Surrogate-model predictions:

Q: What does ML-r2SCANh give for orthorhombic CaGe₂O₄ in Ama2?
A: The εs is 10.8.